Estimates for ideal, clean interfaces

Q: What does estimated r2SCAN+rVV10 give for a NiSi2(111) (Fm-3m)/Ti3AlC(111) (Pm-3m) stack?
A: The interface separation energy is 3.43 J/m^2.

Task: estimate the estimated r2SCAN+rVV10 result for a CrSb(0001) (P6_3/mmc)/In(101) (I4/mmm) stack.
Answer: interface separation energy 1.58 J/m^2

Task: estimate the estimated r2SCAN+rVV10 result for Fm-3m Li2S(110) on Pnnm RuP2(101).
Answer: interface separation energy 0.92 J/m^2

Task: estimate the estimated r2SCAN+rVV10 result for a TiS3(001) (P2_1/m)/CaWO4(112) (I4_1/a) stack.
Answer: interface separation energy 0.27 J/m^2

Task: estimate the estimated r2SCAN+rVV10 result for Ga(010) on TaN(11−20) (ε-TaN structure) (remark: this method has passed no lab check, and failed one on pairs that react).
Answer: work of interfacial separation per unit area 1.44 J/m^2

Task: estimate the estimated r2SCAN+rVV10 result for Ir(111) on GaPO4(01−12) (berlinite structure) (remark: this method failed a lab check: a work of adhesion's change between two substrates).
Answer: work of interfacial separation per unit area 1.03 J/m^2

Task: estimate the estimated r2SCAN+rVV10 result for a Ta6S(100) (C2/c)/AlN(11-20) (P6_3mc) stack (remark: this method failed a lab check: work of separation).
Answer: interface separation energy 2.93 J/m^2

Q: What does estimated r2SCAN+rVV10 give for a ZrTe2(0001) (P-3m1)/Fe3Al(100) (Fm-3m) stack?
A: The interface separation energy is 1.4 J/m^2.

Task: estimate the estimated r2SCAN+rVV10 result for Cmcm Pd3S(001) on F-43m GaSb(110) (remark: this method failed a lab check: work of separation).
Answer: interface separation energy 1.9 J/m^2

Q: What does estimated r2SCAN+rVV10 give for a W(110) (Pm-3n)/Na(110) (Im-3m) stack?
A: The interface separation energy is 1.48 J/m^2.

Task: estimate the estimated r2SCAN+rVV10 result for a PdCoO2(01-15) (R-3m)/Ge(100) (Fd-3m) stack (remark: this method failed a lab check: work of separation).
Answer: interface separation energy 2.49 J/m^2

Q: What does estimated r2SCAN+rVV10 give for a Ru4Si3(001) (Pnma)/MgMoN2(0001) (P6_3/mmc) stack (remark: this method failed a lab check: work of separation)?
A: The interface separation energy is 2.15 J/m^2.